Compound, Space group, Case, Functional, Remark, Formation energy with Fermi level at valence band top (charge 0) [eV]
Ra2Nb2O7, Cmc21, "Nb(Ra), in the growth limit that most favours this defect", ML-r2SCAN with HSE06 band edges, further charges may be stable, 2.27
Al3Cd3SiP4Se4, P-1, "Se(P), in the growth limit that most favours this defect", ML-r2SCAN+rVV10 with HSE06 band edges, further charges may be stable, 1.37